Approximate values from a learned model for known or invented materials (not first-principles results):

ML-r2SCAN run on Re in Mo at 750 K finished: grain-boundary segregation free energy ΔG_seg = -0.28 eV
ML-r2SCAN run on CrIr₂ (space group C2/c) finished: formation enthalpy = -0.19 eV atom⁻¹
ML-r2SCAN+rVV10 run on Hg₃TeS₂ (space group Pnma), (010) face finished: valence band maximum below the vacuum level = 5.39 eV
ML-r2SCAN+rVV10 run on yttrium oxynitrate (space group Pcca) finished: electron band mass = 6.8 m_e
ML-r2SCAN+rVV10 run on Fm-3m Li2Se(111) on Fm-3m MgO(100) (remark: this method failed a lab check) finished: work of separation = 0.46 J/m²
ML-r2SCAN+rVV10 run on non-crystalline In–Zn–Ga–O (27.4 at.% In, 7.5 at.% Zn, 6.6 at.% Ga and 58.5 at.% O) (remark: a learned potential made the glass) finished: density ρ = 6.47 g/cm^3
ML-r2SCAN run on RbSr₂SbO₅ (space group Cmmm) finished: bulk modulus = 87 GPa
ML-QSGW run on BaLi₂GeS₄ (space group I4̄2m) finished: predicted band gap = 4.83 eV